All values below are estimates from a machine-learned model of what the named method would give, not calculations or measurements. Some random noise has been added.

If surrogate DFT-HSE06 is used for a Bi_B-Ba_B pair in cubic boron monoarsenide (No. 216), the resulting binding energy (positive if they attract) (between neutral defects) is 1.8 eV.
Turning to the copper-tantalum pair (Cu_Hf–Taᵢ) in orthorhombic HfO₂ (hafnium oxide) (No. 29), the surrogate DFT-HSE06 complex binding energy for neutral defects (> 0 is attractive) amounts to 8.2 eV.
The surrogate DFT-HSE06 prediction for the complex binding energy (neutral pair from neutral constituents, isolated defects minus complex) of the Ni-W pair (Ni_i–W_Hf) in monoclinic HfO2 (P21/c) is 3.41 eV.
The surrogate DFT-HSE06 data give the binding energy of the complex (isolated defects minus complex) for neutral pair from neutral constituents for S on O's site next to interstitial Mn in cubic Y2O3 (Ia-3) as about 0.1 eV.
The surrogate DFT-HSE06 number for the E_b (isolated defects minus complex) for neutral pair from neutral constituents of the complex formed by an interstitial F atom and an interstitial S atom (F_i–S_i) in alpha-aluminum oxide (R-3c, no. 167) is 1.61 eV.
Modelling a pair made of the zirconium interstitial and the sulfur interstitial in monoclinic IGZO (InGaZnO4) (P2/m, an ordered alloy) with surrogate DFT-HSE06, one finds that the binding energy (positive if they attract) (between neutral defects) is 3.06 eV.
Evaluating the binding energy for neutral defects (positive if bound) for a vacancy of O next to vanadium on Ti's site in anatase TiO2 (I41/amd) with surrogate DFT-HSE06 gives about 0.3 eV.
